Estimates, from a fitted model

Columns: ML-estimated linear thermal expansivity [10⁻⁶/K]; ML-estimated characteristic Debye temperature [K]; ML-estimated coefficient of thermal conductivity [W/(m K)]; ML-estimated energy of formation [eV/atom]
YbP5O14 = 11.2 420 3.40 -2.64
Sn2InBi3S8 = 12.9 210 0.76 -0.47
ordered Sn0.5Ge0.5O2 = 4.7 610 36.9 -1.96
CsBr0.96Cl0.04 = 48.2 150 0.79 -2.12
Fe0.9437Mo0.0497Ti0.0018Mn0.0028S1.002 = 16.7 310 4.10 -0.53
Zn6Dy3P7 = 10.3 350 3.85 -0.88
Mn5Y8Ba5SiO24 = 11.2 400 1.74 -3.27
Cr6In2SiO14 = 7.9 550 3.28 -2.36
V0.16Mo0.84 = 6.1 450 122 -0.08
cesium selenite (Cs2SeO3) = 33.5 160 0.81 -1.67
Cs2Si3Ge3CSe = 15.6 230 1.63 -0.28
Al5AgS8 = 9.1 340 2.33 -1.22
K2CdSO5 = 20.2 310 1.56 -1.90
NiMgSiO4 = 9.9 710 4.99 -2.63
Ca3Cr2Ir3S12 = 10.2 300 2.27 -1.10
TbFeS = 12.1 320 3.03 -1.27
InHo2C = 10.1 290 16.2 -0.61
Cr2TeSe6 = 12.5 210 1.92 -0.43
RbGe2Br9 = 31.7 120 0.50 -0.96
cadmium cobaltite (CdCo2O4) = 6.8 440 7.8 -1.35
NbNd3Br14 = 25.7 150 0.51 -1.82
CrTi3C2 (#194) = 8.1 650 16.5 -0.70
Pt2Os2Na2O9 = 12.5 310 4.99 -1.14
ZnTa2Gd4Sr3O15 = 9.5 400 1.43 -3.39
LaHoS3 = 11.9 280 1.43 -2.40
P4N6O0.6Se0.4 = 5.1 580 10.4 -0.57
SnAg3Cs3O5 = 21.7 160 0.73 -1.15
K2O0.721Ti0.1351Si0.0238 = 41.0 180 2.73 -0.98
Zr6Si2Al = 9.1 390 16.2 -0.71
Mg2AsN3 = 5.8 660 15.6 -0.71
HfSnMoC = 8.5 310 23.2 -0.53
Ca0.04Sr0.96 = 23.4 150 37.5 -0.02